Formula  Symmetry  System  Functional  E_f (close antisite pair) [eV]
monoclinic Ca2Al6O11  No. 12  single Ca ↔ Al site swap, charge: 0  ML-r2SCAN  2.97
monoclinic Pb3Pa2S8  No. 12  single Pa ↔ Pb site swap, charge: 0  ML-r²SCAN+rVV10  0.04
tetragonal TiPt5Zn2  No. 123  single Pt ↔ Zn site swap, charge: 0  ML-r2SCAN  0.94
tetragonal ZnFe2S4  No. 82  single Fe ↔ S site swap, charge: 0  ML-r2SCAN  5.28
tetragonal BaAgInGe2  No. 119  single In ↔ Ba site swap, charge: 0  ML-r2SCAN  2.10
orthorhombic TaIr  No. 51  single Ir ↔ Ta site swap, charge: 0  ML-r2SCAN  1.47
triclinic LiCaAs3O9  No. 2  single Ca ↔ Li site swap, charge: 0  ML-r2SCAN  0.84
trigonal GeSbSe3  No. 162  single Sb ↔ Se site swap, charge: 0  ML-r²SCAN+rVV10  1.55
Nb4SiC3 MAX phase  -  single C ↔ Si site swap, charge: 0  ML-r2SCAN  3.73
tetragonal BaZr2Al2N3  No. 123  single Al ↔ Zr site swap, charge: 0  ML-r2SCAN  2.56
hexagonal LaGa2  No. 191  single Ga ↔ La site swap, charge: 0  ML-r2SCAN  5.20
hexagonal Sc6GeS5  No. 182  single Sc ↔ S site swap, charge: 0  ML-r²SCAN+rVV10  7.33
tetragonal SiGeO4  No. 109  single Ge ↔ Si site swap, charge: 0  ML-r2SCAN  -0.24
Bi2SbTe5  R3m  Bi and Te on each other's sites, charge: 0  ML-r²SCAN+rVV10  0.07
Ba5PdHf4O14  P4/m  Ba and Pd on each other's sites, charge: 0  ML-r2SCAN  4.62
orthorhombic HfZrAs2  No. 63  single Hf ↔ As site swap, charge: 0  ML-r2SCAN  5.24